Estimates, from a fitted model

# ML-estimated bulk modulus [GPa]; ML-estimated total thermal conductivity [W m⁻¹ K⁻¹]
CBr, 12.1 2.70
DySn2Rh, 99 15.3
Ba3Ca3PbN4, 51 1.21
NNbInC, 169 17.7
HoCd, 62 20.5
NaPd2O3 (space group No. 166), 87 7.0
La0.008Y0.992As0.99P0.01O4, 142 9.7
K0.6Na1.4MgC2O6, 61 2.40
Ba2La2CoSe2O12, 88 1.79
Cd2Mo3N, 182 11.2
Al7V3, 122 9.5
Cs0.4Rb0.6I, 11.5 0.88
CaNi12Te6, 94 7.9
CaBi1.94Sb0.06, 43.0 13.5
In4Bi2O9, 117 2.92
vanadium digermanide (VGe2), 135 10.2
Cd0.4In0.6, 44.1 64
Nd0.95Ba0.05Ni0.72Bi2.14, 72 8.7
Zn0.8Co4.424Pt1.896W0.88, 227 21.5
Sc3Ge5, 93 16.7
MgN2O6, 28.0 3.21
RuN2, 339 74
CoMn2, 131 16.6
Ti8.39Cu4.61, 124 25.3